Predictions of a model fitted to DFT for materials that may not exist (not first-principles results).

According to ML-r²SCAN, hexagonal C1 Ti2 Zn1 in P6_3/mmc, No. 194 has a ħω_p (r²SCAN) of 4.13 eV.
At the ML-r²SCAN level, V2Sc4Zn3C3 in C2/c shows a Drude plasma frequency of 2.04 eV.
At the ML-HSE level, hexagonal Mg1 N2 W1(11-21) in P-6m2, No. 187 (from the bulk band edges) shows an IP of 3.76 eV.
According to an ML model of a dielectric-dependent hybrid + spin-orbit coupling, β-Al1.25In0.5Ga0.25O3/β-Al1.25In0.25Ga0.5O3 on β-Ga2O3(−201) (remark: this method failed a lab check) has a barrier height for electrons going from β-Al1.25In0.5Ga0.25O3 to β-Al1.25In0.25Ga0.5O3 of 0.14 eV.